- Tl(0001)/SnO₂(110) (rutile type): ML-r2SCAN+rVV10 (remark: this method failed a lab check) interface separation energy 1.12 J/m²
- Ag(111)/TiC(001) (rock salt type): ML-r2SCAN+rVV10 (remark: this method failed a lab check) interface separation energy 1.65 J/m²
- NiAl(110)/LaOCl(001) (matlockite type): ML-r2SCAN+rVV10 (remark: this method failed a lab check) interface separation energy 0.26 J/m²
- Ta(110)/Si₃N₄(10−10) (β-silicon nitride structure): ML-r2SCAN+rVV10 (remark: this method failed a lab check) interface separation energy 3.72 J/m²
- Pd(111)/Nb₂C(0001) (anti-CdI2 type): ML-r2SCAN+rVV10 (remark: this method failed a lab check) interface separation energy 5.41 J/m²
- Cu₃Au(111)/Y₂SiO₅(001) (X2 oxyorthosilicate type): ML-r2SCAN+rVV10 (remark: this method failed a lab check) interface separation energy 0.91 J/m²
- Au(001)/BiOCl(001) (matlockite type): ML-r2SCAN+rVV10 (remark: this method failed a lab check) interface separation energy 0.42 J/m²
- Nb(110) on OsO2(110) (rutile structure): ML-r2SCAN+rVV10 (remark: this method failed a lab check) interface separation energy 4.70 J/m²
- Sn(100)/Pt₂Si(100) (ThH2 type): ML-r2SCAN+rVV10 (remark: this method failed a lab check) interface separation energy 2.05 J/m²
- Tl(0001) on Mo2C(110) (ζ-Fe2N structure): ML-r2SCAN+rVV10 (remark: this method failed a lab check) interface separation energy 2.05 J/m²
- Co(0001)/Mo₂C(110) (ζ-Fe2N type): ML-r2SCAN+rVV10 (remark: this method failed a lab check) interface separation energy 4.07 J/m²
- Ca(111)/SrMoO₄(112) (scheelite type): ML-r2SCAN+rVV10 (remark: this method failed a lab check) interface separation energy 1.55 J/m²
- Tl(0001)/BeAl₂O₄(100) (olivine type): ML-r2SCAN+rVV10 (remark: this method failed a lab check) interface separation energy 0.95 J/m²
- Mo(110)/Ti-ended CaTiO₃(010) (orthorhombic perovskite type): ML-r2SCAN+rVV10 (remark: this method failed a lab check) interface separation energy 2.20 J/m²
- V(110)/LaB₆(111) (calcium hexaboride type): ML-r2SCAN+rVV10 (remark: this method failed a lab check) interface separation energy 3.55 J/m²
- W(110)/BiOCl(001) (matlockite type): ML-r2SCAN+rVV10 (remark: this method failed a lab check) interface separation energy 0.66 J/m²
- Ta(110)/YB₆(111) (calcium hexaboride type): ML-r2SCAN+rVV10 (remark: this method failed a lab check) interface separation energy 3.57 J/m²
- K(110)/TiAl-ended Ti₃AlC(111) (antiperovskite type): ML-r2SCAN+rVV10 (remark: this method failed a lab check) interface separation energy 1.09 J/m²
- K(110)/Al₂SiO₅(001) (andalusite type): ML-r2SCAN+rVV10 (remark: this method failed a lab check) interface separation energy 0.89 J/m²
- Rh(111)/NbSi₂(11−21) (C40 type): ML-r2SCAN+rVV10 (remark: this method failed a lab check) interface separation energy 4.97 J/m²
- Ni(001) on ZnF2(110) (rutile structure): ML-r2SCAN+rVV10 (remark: this method failed a lab check) interface separation energy 1.00 J/m²
- Pt₃Sn(111)/NiSi(111) (MnP type): ML-r2SCAN+rVV10 (remark: this method failed a lab check) interface separation energy 3.17 J/m²
- Fe(110)/W₂C(111) (ζ-Fe2N type): ML-r2SCAN+rVV10 (remark: this method failed a lab check) interface separation energy 4.03 J/m²
- V(110)/ZrN(001) (rock salt type): ML-r2SCAN+rVV10 (remark: this method failed a lab check) interface separation energy 3.31 J/m²